Output of a DFT surrogate.

We ran ML-r2SCAN with HSE06's shift on a-Si₀.₉Mg₀.₁O₁.₁₆N₀.₅ (remark: a learned potential made the glass; this method failed a lab check) and found that its estimated Tauc gap energy ET is 5.53 eV.

When amorphous Zr61Mg39 oxide is calculated with ML-r2SCAN with HSE06's shift (remark: a learned potential made the glass; this method failed a lab check), the estimated Tauc gap energy ET is 5.29 eV.

When a-In₅₂Ge₄₁Te₇ is calculated with ML-r2SCAN with HSE06's shift (remark: a learned potential made the glass; this method failed a lab check), the estimated Tauc gap energy ET is 0.27 eV.

When a-As₃₅Se₃₄Ge₁₇Sn₁₄ is calculated with ML-r2SCAN with HSE06's shift (remark: a learned potential made the glass; this method failed a lab check), the estimated Tauc gap energy ET is 0.75 eV.

When amorphous Hf80W10Si7Ge3 oxide is calculated with ML-r2SCAN with HSE06's shift (remark: a learned potential made the glass; this method failed a lab check), the estimated Tauc gap energy ET is 4.37 eV.

When a-Al₀.₇₁La₀.₂₃B₀.₀₆O₁.₂₉N₀.₁₄ is calculated with ML-r2SCAN with HSE06's shift (remark: a learned potential made the glass; this method failed a lab check), the estimated Tauc gap energy ET is 5.31 eV.

When a-Sc₃₈Se₃₇Al₂₅ is calculated with ML-r2SCAN with HSE06's shift (remark: a learned potential made the glass; this method failed a lab check), the estimated Tauc gap energy ET is 2.65 eV.

When amorphous Hf38Al38Y24 oxynitride with 48% N is calculated with ML-r2SCAN with HSE06's shift (remark: a learned potential made the glass; this method failed a lab check), the estimated Tauc gap energy ET is 3.63 eV.